Estimated by a model fitted to DFT

{"compound": "polar orthorhombic HfO2", "space_group": "Pca2_1", "system": "missing O atom adjacent to a K interstitial defect", "method": "ML-estimated DFT-HSE06", "binding energy (positive if they attract) (v_O(+2) + K_i(+1) → v_O–K_i(+3)) [eV]": 0.15}